A machine-learned model estimated all of the following values to approximate the stated functional; they are not calculations or measurements. Some random noise has been added.

According to ML-r²SCAN, the interfacial work of separation (both surfaces relaxed, impurity retained by the one that binds it more strongly) for Rh(001) bonded to ZnAl2O4(001) (spinel structure) with 9.2 H atoms per square nanometre in between (remark: not checked against measurements) equals 0.6 J/m^2.
The table lists the ML-HSE pair dissociation energy (energy needed to split the neutral pair into isolated neutral defects) for the nearest-neighbour configuration of a single O atom replacing Se and Ba substituting for W in WSe2 monolayer as 1.3 eV.
What does ML-HSE give for the binding energy of the complex (neutral pair from neutral constituents, positive = bound) of W on Al's site next to interstitial Na in theta-Al2O3 (C2/m)? 0.60 eV.
Q: What is the ML-HSE total binding energy (energy released on assembling the neutral cluster from isolated neutral defects) for the PAl2V cluster in diamond cubic silicon? A: 4.2 eV.
In ML-HSE, the binding energy (positive if they attract) (between neutral defects) associated with a vanadium interstitial defect next to Ge-site Ta in tetragonal germanium oxide is 0.3 eV.
The value we adopt for the ML-r²SCAN segregation energy (best interface site versus semiconductor bulk, negative values favour pile-up) of substitutional In on the Si site in the interfacial region of IrGe (MnP type)/Si(111) (remark: an idealized interface) is about -0.6 eV.
